According to ML-r2SCAN+rVV10, P63/mmc Mg(0001) on Cccm SrGa2Te4(010) (remark: this method failed a lab check) has a work of interfacial separation of 0.4 J m-2. According to ML-HSE06 + spin-orbit coupling, the interface of HgMgTe (Hg fraction 0.5) with ZnMgTe (Zn fraction 0.25) on a (001) CdTe substrate (remark: this method failed a lab check) has a valence band offset (Hg₀.₅Mg₀.₅Te relative to Zn₀.₂₅Mg₀.₇₅Te) of 0.4 eV. At the ML-DFT (r2SCAN) level, the Hf₅Mo₃(110) surface (P4/mmm, tetragonal) shows a workfunction of 4.3 eV. According to ML-DFT (r2SCAN), the Rh₂CuAg(110) surface (P2₁, monoclinic) has a *H₂O adsorption energy ΔE from r2SCAN of -0.5 eV. According to ML-DFT (r2SCAN), ScRh on Si(111), with segregated F has a specific interfacial energy of -0.9 J m-2. At the ML-DFT (r2SCAN) level, La₄Be₅B₁₁O₂₇F (P1, triclinic) (300 K) shows an isotope-pure lattice thermal conductivity (LTC) of 7 W m⁻¹ K⁻¹. At the ML-hybrid DFT (HSE06) level, In₂Ga₃NiF₁₅ (Pmma, orthorhombic) shows a high-frequency dielectric constant ε_∞ of 2.3. At the ML-DFT (r2SCAN) level, CsBeBF6 (P21/m) shows an electron band mass of 0.6 mₑ. According to ML-DFT (r2SCAN), Ba₂NiIrZn₄ (P4mm, tetragonal) has a ħω_p of 3.2 eV. At the ML-hybrid DFT (HSE06) level, CuTeBr (P31c, trigonal) shows a high-frequency dielectric constant ε_∞ of 7.6. According to an ML model of a learned potential, amorphous Si48La45Ta7 oxide has a mass density ρ_m of 4.7 g cm⁻³. At the ML-r2SCAN+rVV10 level, Fm3̄m SrTe (100) grown on P4₂/mnm MgSb₂O₆ (001) (remark: this method failed a lab check) shows a work of interfacial separation of 1.5 J m-2. According to ML-r2SCAN+U, NiNb₂O₆ (nickel niobate) (P2₁/c, monoclinic) has a B_0 of 151 GPa. At the ML-DFT (r2SCAN) level, K₃Na₃As₂O₈ (P4̄3n, cubic) shows a high-frequency dielectric constant ε_∞ of 2.4. At the ML-r2SCAN+U, with HSE06's ε∞ level, NaYMnMoO6 (C2/c) shows a static relative permittivity of 21. At the ML-HSE06 + spin-orbit coupling level, the interface of In₀.₅Al₀.₅As₀.₀₆₂₅P₀.₉₃₇₅ with Al₀.₅₆₂₅Ga₀.₄₃₇₅As₀.₃₇₅P₀.₆₂₅ on a (001) GaAs substrate (remark: this method failed a lab check) shows a valence band offset (In₀.₅Al₀.₅As₀.₀₆₂₅P₀.₉₃₇₅ relative to Al₀.₅₆₂₅Ga₀.₄₃₇₅As₀.₃₇₅P₀.₆₂₅) of -0.2 eV.